Q: What does ML-r2SCAN+U, with HSE06's ε∞ give for Mg8TiFe2Ge4O19 in R-3?
A: The static dielectric constant is 11.